CaAgIn₃ in #107, (001) facet | ML-BEEF-vdW, on RPBE's structures | adsorption energy of C by BEEF-vdW 3.53 eV
C12H10ClN3O4 in P-1, (110) surface | ML-DFT-r2SCAN | adsorption energy of H by r2SCAN 0.09 eV
Co₄GeP₃ in #6, (011) facet | ML-RPBE | adsorption energy of H by RPBE -0.21 eV
BaPt₉Cu₂₃Te₃ in #146, (0001) facet | ML-RPBE | adsorption energy of H by RPBE -0.13 eV
Ni₃In in #2, (011̄) facet | ML-DFT-r2SCAN | adsorption energy of H by r2SCAN -0.70 eV
Y₅PtZn₄ in #123, (001) facet | an ML model of the study of adsorption in HSE06+D4 (starting from r²SCAN's structures) | adsorption energy of CO by HSE06+D4 -2.81 eV
NbNi₂Ge in #225, (110) facet | ML-DFT-r2SCAN | adsorption energy of F by r2SCAN -1.70 eV
Ni₆ZnAl in #123, (103) facet | ML-RPBE | adsorption energy of COOH by RPBE -0.83 eV